## rock-salt KI(100)/cubic LiBr(100) junction
ML-r²SCAN+rVV10 with HSE06 band edges results
Ev(KI) - Ev(LiBr): 0.74 eV